Surrogate-model predictions

crystal, functional, remark, ideal work of separation [J m⁻²]
Pt3Sn(111) on Ta2Si(112) (CuAl2 structure), ML-predicted r2SCAN+rVV10, "this method has passed no lab check, and failed one on pairs that react", 3.9
P4/mbm Mo3B2(110) on P-3m1 CaMg2Bi2(0001), ML-predicted r2SCAN+rVV10, this method failed a lab check: work of separation, 2
Ti8C5(01-12) (R-3m)/Ti3InN(100) (Pm-3m) stack, ML-predicted r2SCAN+rVV10, -, 4.7
TaRu(101) (P4/mmm)/LaGa2(10-12) (P6/mmm) stack, ML-predicted r2SCAN+rVV10, -, 2.8